Learned estimates of DFT results (not first-principles results):

Task: estimate the ML-r²SCAN+SOC result for GeMoRhAuO₆ in Cm.
Answer: SOC-induced valence-band spin splitting 24.68 meV

Task: estimate the ML-r²SCAN+SOC result for Rb₃Ac₂InO₆ in C2/m.
Answer: SOC-induced valence-band spin splitting 0.00 meV

Q: What does ML-r²SCAN+SOC give for C₁₃H₉Fe₂NO₆Se in P2₁/c?
A: The SOC-induced valence-band spin splitting is 0.00 meV.

Task: estimate the ML-r²SCAN+SOC result for Ba₂Te₂S₅ in P1̄.
Answer: SOC-induced valence-band spin splitting 0.00 meV

Task: estimate the ML-r²SCAN+SOC result for SrHf₂CaN₄ in P4₂/mnm.
Answer: SOC-induced valence-band spin splitting 0.00 meV

Q: What does ML-r²SCAN+SOC give for O₈H₇N₃ in P2₁/c?
A: The SOC-induced valence-band spin splitting is 0.00 meV.

Task: estimate the ML-r²SCAN+SOC result for NiAl2GeO6 in R3.
Answer: SOC-induced valence-band spin splitting 6.13 meV

Task: estimate the ML-r²SCAN+SOC result for Zn₂TiO₄ (dizinc titanate) in Pnma.
Answer: SOC-induced valence-band spin splitting 0.00 meV